Machine-learning estimates for possibly hypothetical materials (not first-principles results)

Q: What does ML-r2SCAN give for a (10-11) slab of In3Hf4 (P6/mmm, #191)?
A: The surface formation energy is 1.6 J m-2.

Task: estimate the ML-r2SCAN result for a (011) slab of Au5Sr6P (Immm, #71).
Answer: work function φ 2.6 eV

Task: estimate the ML-r²SCAN+rVV10 result for Na9AsTe3 (Pm-3m).
Answer: elastic shear modulus 15 GPa

Task: estimate the ML-HSE06 result for BaZn4S5 (R-3m, #166).
Answer: predicted band gap 2.2 eV

Task: estimate the ML-RPBE result for a (10-12) slab of Ti2SiC MAX phase.
Answer: E_ads(O) from RPBE -2.6 eV

Q: What does ML-r2SCAN give for MnNiP2 (Pmc21) (remark: without LO-TO splitting)?
A: The top zone-centre optical mode is 433 cm^-1.

Q: What does ML-HSE06 give for Ir8Fe3Sc4Li (Pm-3m, #221)?
A: The predicted band gap is 0.0 eV.

Task: estimate the ML-r²SCAN with hybrid band edges result for a-Sc2Zn2O5/4H-SiC (remark: a learned potential made the glass; this method failed a lab check).
Answer: conduction band discontinuity (Sc2Zn2O5 minus 4H-SiC) -0.5 eV

Task: estimate the ML-r2SCAN result for Pd2RhMn (P4/mmm, #123).
Answer: plasma frequency ω_p 5.1 eV

Task: estimate the ML-r2SCAN result for Li2LaPuO2Se2 (P4mm).
Answer: electron effective mass 11 m_0

Task: estimate the ML-r2SCAN result for a single Pt ↔ Mg site swap in PtMgO3 (C2/c, #15) (charge: 0).
Answer: defect formation energy E_form of a closely spaced antisite pair 2.1 eV

Task: estimate the ML-r²SCAN+rVV10 with HSE06 band edges result for a Sn(Bi) center in BiCa2F (P2_1/c, #14) (remark: further charges may be stable).
Answer: transition level ε(0/1-) measured from the VBM 0.5 eV

Q: What does ML-r2SCAN give for a single Ge ↔ V site swap in Ca7Ge2VN9 (P2_1/m, #11) (charge: 0)?
A: The defect formation energy E_form of a closely spaced antisite pair is 1.4 eV.

Q: What does ML-r²SCAN+rVV10 with HSE06 band edges give for MoN (11-20) on a CaF2 (111) substrate, lattice match 3 (remark: this method failed a lab check)?
A: The Φ_Bn is 2.8 eV.

Q: What does ML-r²SCAN+rVV10 give for CsFr2Sb2H2 (P-1, #2) (at T = 300 K)?
A: The isotopically pure lattice thermal conductivity is 0.5 W m-1 K-1.

Q: What does an ML model of a dielectric-dependent hybrid+SOC give for β-In0.5Ga1.5O3/β-Al0.5In0.25Ga1.25O3 on β-Al0.25Ga1.75O3(−201) (remark: this method failed a lab check)?
A: The valence-band offset (β-In0.5Ga1.5O3 minus β-Al0.5In0.25Ga1.25O3) is 0.2 eV.